ML-DFT-r2SCAN predicts that ZrNiOS (P-6m2) has an ε″ (interband, 1.5 eV) of 12.9.
ML-DFT-r2SCAN predicts that VCrBeSi (F-43m) has a L* (CIELAB colour) of 76.5.